Surrogate-model predictions

Task: estimate the estimated r2SCAN+rVV10 result for Pm-3m VIr3(100) on C2/c LaNbO4(110) (remark: this method failed a lab check: work of separation).
Answer: interface separation energy 1.42 J m⁻²